Task: estimate the ML-DFT (r2SCAN) result for a-Si$_{0.63}$Sc$_{0.37}$O$_{0.91}$N$_{0.6}$ (remark: a learned potential made the glass).
Answer: estimated band gap (tail states included) 3.08 eV

Q: What does ML-DFT (r2SCAN) give for SrGa2 (space group P4332)?
A: The formation energy is -0.54 eV atom⁻¹.

Task: estimate the ML-DFT (r2SCAN) result for the (11-21) surface of CaSe3Ru2 (space group P6/mmm).
Answer: surface energy γ 0.54 J m-2

Task: estimate the ML-DFT (r2SCAN) result for triclinic CdGe$_4$Hf$_4$Mn$_3$S$_{16}$ (space group P1).
Answer: estimated band-gap energy 0.73 eV

Q: What does ML-DFT (r2SCAN) give for a-La$_{0.57}$Ta$_{0.43}$O$_{1.22}$N$_{0.47}$ (remark: a learned potential made the glass)?
A: The static dielectric constant ε$_0$ is 23.6.

Q: What does ML-HSE06, on the structure from r2SCAN+U give for monoclinic NiO$_{12}$V$_4$Zn (space group C2)?
A: The ε$_∞$ is 3.92.

Q: What does ML-r2SCAN+rVV10 give for hexagonal Cr$_2$AlC(0001) deposited on TaN(10$\bar{1}$1) (P$\bar{6}$m2), lattice match 2 (remark: this method failed a lab check)?
A: The separation work is 4.96 J m-2.

Q: What does ML-DFT (r2SCAN) give for cubic HfPdSn (space group F$\bar{4}$3m)?
A: The shear elastic modulus is 66 GPa.

Task: estimate the ML-DFT (r2SCAN) result for the (11$\bar{2}$0) face of hexagonal Ir$_2$MgMn$_3$O$_9$ (space group P6$_3$/mmc).
Answer: WF 5.22 eV

Task: estimate the ML-r2SCAN+rVV10 result for Ca7Ti6Nb2O24 (space group R32).
Answer: electron band mass 1.21 m0

Q: What does ML-r2SCAN and r2SCAN+rVV10 give for Sr12Al2Te11S4 (space group P2/c)?
A: The static k value is 11.2.

Q: What does ML-DFT (r2SCAN) give for the (101) face of monoclinic ordered Ba$_{0.2}$Ca$_{0.8}$O (space group C2/m) (from the bulk band edges)?
A: The E$_{vac}$ − E$_{VBM}$ is 3.90 eV.